AgLiNpS₃ (silver lithium neptunium sulfide) [P2₁/m] by ML-r2SCAN shifted to the HSE06 gap -> onset of direct absorption at 10 per μm 2.4 eV
AsCsSb [C2/m] by ML-r2SCAN shifted to the HSE06 gap + SOC -> onset of direct absorption at 10 per μm 1.8 eV